| Formula | Space group | System | Theory | Migration barrier E_m [eV] |
|---|---|---|---|---|
| B8 Si1 Tl4 Zr12 | R-3m | B diffusion via vacancies, path: the easiest | ML-r2SCAN on a learned potential's paths | 2.80 |
| W | Fd-3m | W diffusion via vacancies, path: the easiest | ML-r2SCAN on a learned potential's paths | 2.22 |
| LiGa3P2Se2 | Fmm2 | Li migration by the vacancy mechanism, charge: 1, path: the easiest | ML-r2SCAN on a learned potential's paths | 0.77 |
| C1 Fe3 | Pm-3n | Fe diffusion via vacancies, path: the easiest | ML-r2SCAN on a learned potential's paths | 1.07 |
| Gd1 O3 Y1 | Ibca | O diffusion via vacancies, ion charge: -2, path: the easiest | ML-r2SCAN on a learned potential's paths | 0.93 |
| Hf1 Pt2 Sb1 | P63/mmc | migration of the Pt interstitial, path: the easiest | ML-r2SCAN on a learned potential's paths | 1.00 |
| BaHfSe3 | Cmcm | Ba migration by the interstitial mechanism, charge: 2, path: the easiest | ML-HSE06 on a learned potential's paths | 1.13 |
| Bi2 In6 Pb1 S16 Sn3 | C2/m | migration of the In interstitial, ion charge: 2, path: the easiest | ML-r2SCAN on a learned potential's paths | 0.91 |
| Ni1 O3 Ti1 | R-3 | migration of the Ni interstitial, ion charge: 2, path: the easiest | ML-HSE06 on a learned potential's paths | 2.43 |
| As8 B16 Bi1 P7 | I-4 | migration of the Bi interstitial, ion charge: 2, path: the easiest | ML-r2SCAN+rVV10 on a learned potential's paths | 0.75 |
| B1 Ba2 Cu1 O5 | P21 | O diffusion via vacancies, ion charge: 1, path: the easiest | ML-r2SCAN on a learned potential's paths | 0.79 |
| BaCaNi2Br8 | Cmc21 | Br migration by the interstitial mechanism, charge: -1, path: the easiest | ML-r2SCAN+U on a learned potential's paths | 0.33 |
| Al2 O6 Sr3 | P21212 | O diffusion via vacancies, ion charge: 2, path: the easiest | ML-r2SCAN on a learned potential's paths | 0.57 |
| Sr2TeO5 | Cmcm | O migration by the vacancy mechanism, charge: -2, path: the easiest | ML-r2SCAN on a learned potential's paths | 0.71 |
| Ba2 O20 Sc3 Ta3 Yb4 | P-1 | Sc diffusion via vacancies, ion charge: 3, path: the easiest | ML-r2SCAN on a learned potential's paths | 2.60 |
| CaZrSiO5 | P-1 | Ca migration by the vacancy mechanism, charge: 2, path: the easiest | ML-HSE06 on a learned potential's paths | 2.26 |
| N9 Sb3 Sr2 | Fddd | Sr diffusion via vacancies, ion charge: 2, path: the easiest | ML-HSE06 on a learned potential's paths | 1.69 |
| Be1 O4 Zn3 | I-42m | Zn diffusion via vacancies, ion charge: 2, path: the easiest | ML-HSE06 on a learned potential's paths | 0.91 |
| FeN | P63mc | Fe migration by the vacancy mechanism, charge: 3, path: the easiest | ML-r2SCAN on a learned potential's paths | 1.46 |
| C1 Hf1 | P-6m2 | C diffusion via vacancies, path: the easiest | ML-r2SCAN on a learned potential's paths | 3.95 |
| Rb2UO4 | I4/mmm | O migration by the vacancy mechanism, charge: -2, path: the easiest | ML-r2SCAN on a learned potential's paths | 0.68 |
| BeAlAsTe | P63mc | Te migration by the vacancy mechanism, charge: 2, path: the easiest | ML-r2SCAN+rVV10 on a learned potential's paths | 2.32 |
| Eu1 O6 Pd1 Sb1 | P-31c | migration of the O interstitial, path: the easiest | ML-HSE06 on a learned potential's paths | 1.31 |
| C1 Mo1 N2 Nb2 | Amm2 | N diffusion via vacancies, path: the easiest | ML-r2SCAN on a learned potential's paths | 3.64 |
| Ca6 La2 P1 | I4mm | migration of the P interstitial, path: the easiest | ML-r2SCAN on a learned potential's paths | 0.96 |
| Cu1 Mg1 Se2 | I-42d | Mg diffusion via vacancies, ion charge: 2, path: the easiest | ML-HSE06 on a learned potential's paths | 0.57 |
| La9 N11 Ti5 Zn3 | C2/m | N diffusion via vacancies, path: the easiest | ML-r2SCAN on a learned potential's paths | 2.04 |
| Ca1 F16 Na4 Sr1 Th2 | P-1 | migration of the F interstitial, ion charge: -1, path: the easiest | ML-HSE06 on a learned potential's paths | 0.64 |
| O7 Sc4 Sr1 | C2/c | migration of the Sr interstitial, ion charge: 2, path: the easiest | ML-HSE06 on a learned potential's paths | 0.93 |
| Pd3TiO8 | Pmmm | O migration by the vacancy mechanism, path: the easiest | ML-r2SCAN on a learned potential's paths | 1.28 |
| tetragonal inverse spinel Mg2SnO4 | - | migration of the Mg interstitial, ion charge: 2, path: the easiest | ML-r2SCAN on a learned potential's paths | 0.59 |
| C4H16N10O6S | P-1 | C diffusion via vacancies, ion charge: 2, path: the easiest | ML-HSE06 on a learned potential's paths | 1.48 |